Approximate values from a learned model for known or invented materials.

Crystal & Space group & Functional & Imaginary part of the dielectric constant due to interband transitions at 2 eV \\
\hline
Ni$_{7}$Pt$_{5}$ & No. 12 & ML-DFT (r2SCAN) & 22.5 \\